Approximate values from a learned model for known or invented materials.

lead (111) on C-terminated tungsten carbide (0001)
functional: ML-r2SCAN+rVV10
remark: this method failed a lab check
interfacial work of separation: 2.27 J/m2

Fr2Sc3In6Ni3Sn4 (P1)
functional: ML-r2SCAN+rVV10
estimated energy gap: 0.00 eV

Cu alloyed with Te (T = 400 K)
functional: ML-DFT-r2SCAN
grain boundary segregation free energy: -0.97 eV

Fe6Ge2P (P-62m), (11-21) facet
functional: ML-DFT-r2SCAN
E_vac − EF: 4.51 eV